ML-HSE06 with spin–orbit coupling predicts that the Ge/In₀.₅₆₂₅Ga₀.₄₃₇₅As heterojunction (substrate: GaAs(001)) (remark: this method failed a lab check) has an electron barrier from the first layer into the second layer of -0.4 eV. ML-HSE06 with spin–orbit coupling gives the In₀.₀₆₂₅Al₀.₉₃₇₅Sb/In₀.₃₁₂₅Ga₀.₆₈₇₅Sb heterojunction (substrate: AlSb(001)) (remark: this method failed a lab check) an electron barrier from the first layer into the second layer of -0.7 eV. ML-HSE06 with spin–orbit coupling predicts that In0.75Al0.25As/Zn0.25Cd0.75Se on ZnTe(001) (remark: this method failed a lab check) has an electron barrier from the first layer into the second layer of 0.0 eV. ML-HSE06 with spin–orbit coupling predicts that the In₀.₇₅Ga₀.₂₅P/Si₀.₇₅Ge₀.₂₅ heterojunction (substrate: Ge(110)) (remark: this method failed a lab check) has an electron barrier from the first layer into the second layer of -0.3 eV. ML-HSE06 with spin–orbit coupling gives In0.875Ga0.125As/In0.375Al0.625As on InP(001) (remark: this method failed a lab check) an electron barrier from the first layer into the second layer of 0.9 eV. ML-HSE06 with spin–orbit coupling gives InP/In0.75Al0.25As0.25P0.75 on In0.25Al0.75Sb(001) (remark: this method failed a lab check) an electron barrier from the first layer into the second layer of 0.2 eV. ML-HSE06 with spin–orbit coupling predicts that the In₀.₀₆₂₅Al₀.₄₃₇₅Ga₀.₅As/AlAs₀.₅₆₂₅Sb₀.₄₃₇₅ heterojunction (substrate: In₀.₂₅Ga₀.₇₅Sb(110)) (remark: this method failed a lab check) has an electron barrier from the first layer into the second layer of 0.8 eV. ML-HSE06 with spin–orbit coupling gives the In₀.₅Ga₀.₅Sb/In₀.₂₅Al₀.₇₅Sb heterojunction (substrate: InAs(110)) (remark: this method failed a lab check) an electron barrier from the first layer into the second layer of 0.4 eV. ML-HSE06 with spin–orbit coupling predicts that the In₀.₃₁₂₅Al₀.₆₈₇₅Sb/MgTe heterojunction (substrate: In₀.₈₁₂₅Al₀.₁₈₇₅Sb(001)) (remark: this method failed a lab check) has an electron barrier from the first layer into the second layer of 0.5 eV. ML-HSE06 with spin–orbit coupling gives the In₀.₃₁₂₅Ga₀.₆₈₇₅P/Al₀.₁₈₇₅Ga₀.₈₁₂₅As₀.₆₂₅P₀.₃₇₅ heterojunction (substrate: GaP₀.₆₈₇₅Sb₀.₃₁₂₅(001)) (remark: this method failed a lab check) an electron barrier from the first layer into the second layer of 0.0 eV. ML-HSE06 with spin–orbit coupling gives AlAs0.1875P0.8125/AlAs0.375Sb0.625 on GaAs(001) (remark: this method failed a lab check) an electron barrier from the first layer into the second layer of 0.3 eV. ML-HSE06 with spin–orbit coupling predicts that the Al₀.₆₈₇₅Ga₀.₃₁₂₅As/MgSe₀.₈₁₂₅Te₀.₁₈₇₅ heterojunction (substrate: In₀.₆Ga₀.₄As(001)) (remark: this method failed a lab check) has an electron barrier from the first layer into the second layer of 0.2 eV. ML-HSE06 with spin–orbit coupling gives the ZnSe/AlAs heterojunction (substrate: ZnSe(110)) (remark: this method failed a lab check) an electron barrier from the first layer into the second layer of 0.1 eV. ML-HSE06 with spin–orbit coupling predicts that InP/In0.5Ga0.5As0.75P0.25 on GaAs(110) (remark: this method failed a lab check) has an electron barrier from the first layer into the second layer of 0.0 eV. ML-HSE06 with spin–orbit coupling gives the Al₀.₆₈₇₅Ga₀.₃₁₂₅As/Ge heterojunction (substrate: GaAs(001)) (remark: this method failed a lab check) an electron barrier from the first layer into the second layer of -0.2 eV. ML-HSE06 with spin–orbit coupling gives the GaAs₀.₀₆₂₅Sb₀.₉₃₇₅/Al₀.₃₇₅Ga₀.₆₂₅As₀.₀₆₂₅Sb₀.₉₃₇₅ heterojunction (substrate: InAs₀.₉₃₇₅Sb₀.₀₆₂₅(110)) (remark: this method failed a lab check) an electron barrier from the first layer into the second layer of 0.4 eV. ML-HSE06 with spin–orbit coupling gives the In₀.₈₁₂₅Al₀.₁₈₇₅As₀.₅₆₂₅P₀.₄₃₇₅/MgS₀.₇₅Te₀.₂₅ heterojunction (substrate: GaAs(001)) (remark: this method failed a lab check) an electron barrier from the first layer into the second layer of 0.7 eV. ML-HSE06 with spin–orbit coupling gives Hg0.5625Cd0.4375S0.75Se0.25/Zn0.6875Mg0.3125Se on InP(001) (remark: this method failed a lab check) an electron barrier from the first layer into the second layer of 1.4 eV. ML-HSE06 with spin–orbit coupling gives the In₀.₁₈₇₅Ga₀.₈₁₂₅As₀.₅₆₂₅P₀.₄₃₇₅/Al₀.₂₅Ga₀.₇₅As heterojunction (substrate: InP(001)) (remark: this method failed a lab check) an electron barrier from the first layer into the second layer of 0.1 eV. ML-HSE06 with spin–orbit coupling gives the InAs₀.₇₅P₀.₂₅/Al₀.₆₂₅Ga₀.₃₇₅As₀.₁₂₅Sb₀.₈₇₅ heterojunction (substrate: InP(001)) (remark: this method failed a lab check) an electron barrier from the first layer into the second layer of 1.0 eV. ML-HSE06 with spin–orbit coupling gives In0.1875Ga0.8125Sb/Al0.5625Ga0.4375As0.4375Sb0.5625 on InAs(110) (remark: this method failed a lab check) an electron barrier from the first layer into the second layer of 0.1 eV. ML-HSE06 with spin–orbit coupling gives the Al₀.₇₅Ga₀.₂₅As/Al₀.₁₈₇₅Ga₀.₈₁₂₅As heterojunction (substrate: GaAs(001)) (remark: this method failed a lab check) an electron barrier from the first layer into the second layer of -0.1 eV. ML-HSE06 with spin–orbit coupling predicts that the InAs₀.₇₅Sb₀.₂₅/In₀.₆₈₇₅Ga₀.₃₁₂₅As heterojunction (substrate: ZnTe(001)) (remark: this method failed a lab check) has an electron barrier from the first layer into the second layer of 0.0 eV. ML-HSE06 with spin–orbit coupling predicts that the Al₀.₃₇₅Ga₀.₆₂₅As/Zn₀.₇₅Cd₀.₂₅Se heterojunction (substrate: Si₀.₂₁₈₇₅Ge₀.₇₈₁₂₅(001)) (remark: this method failed a lab check) has an electron barrier from the first layer into the second layer of -0.5 eV.